Task: estimate the ML-HSE06 result for Po2Ge3S3 [R-3].
Answer: predicted band gap 0.9 eV

Task: estimate the ML-HSE06 result for YPd2SnSi [I4mm].
Answer: predicted band gap 0.0 eV

Q: What does ML-HSE06 give for Tl3CeY2Se6 [No. 12]?
A: The predicted band gap is 2.4 eV.

Task: estimate the ML-HSE06 result for PaS2Cl [No. 63].
Answer: predicted band gap 1.1 eV

Q: What does ML-HSE06 give for KSr3RuO6 [R-3c]?
A: The predicted band gap is 2.9 eV.

Q: What does ML-HSE06 give for Sc3SbO7 [No. 2]?
A: The predicted band gap is 5.2 eV.

Q: What does ML-HSE06 give for TbNi2Al3 [No. 191] (remark: 4f levels left out)?
A: The predicted band gap is 0.0 eV.

Task: estimate the ML-HSE06 result for C12H20Ca2MnF6O22 [No. 2].
Answer: predicted band gap 4.4 eV

Q: What does ML-HSE06 give for PbZnTeO6 [No. 150]?
A: The predicted band gap is 1.7 eV.

Task: estimate the ML-HSE06 result for BaCaSb [No. 129].
Answer: predicted band gap 0.0 eV

Q: What does ML-HSE06 give for Li2CeBiTe4 [No. 10]?
A: The predicted band gap is 1.8 eV.

Q: What does ML-HSE06 give for Ba2Hf2Ge3O12 [No. 19]?
A: The predicted band gap is 5.8 eV.

Task: estimate the ML-HSE06 result for CaMnNiSb2 [I-4m2].
Answer: predicted band gap 0.0 eV

Task: estimate the ML-HSE06 result for Sr2Ca3Zn3C4 [No. 71].
Answer: predicted band gap 0.0 eV

Q: What does ML-HSE06 give for In3Te2 [P-3m1]?
A: The predicted band gap is 0.0 eV.

Task: estimate the ML-HSE06 result for Ba6Pt2AsBr3 [No. 12].
Answer: predicted band gap 0.4 eV

Q: What does ML-HSE06 give for SrLaAsSe [R3m]?
A: The predicted band gap is 1.3 eV.

Q: What does ML-HSE06 give for KBiSe2 [No. 194]?
A: The predicted band gap is 1.8 eV.

Task: estimate the ML-HSE06 result for C20H16P14Co [P-1].
Answer: predicted band gap 1.9 eV

Task: estimate the ML-HSE06 result for Zn2GaPN4 [No. 7].
Answer: predicted band gap 4.1 eV

Q: What does ML-HSE06 give for KRaB5O9 [No. 14]?
A: The predicted band gap is 6.7 eV.

Q: What does ML-DD-r²SCANH with spin-orbit coupling give for MgGa2N2 [No. 166]?
A: The predicted band gap is 2.6 eV.

Q: What does ML-HSE06 give for Pr2SnO4 [I4/mmm] (remark: 4f levels left out)?
A: The predicted band gap is 0.5 eV.

Q: What does ML-HSE06 give for RbIn3Cr2O8(OH)6 [No. 166]?
A: The predicted band gap is 4.1 eV.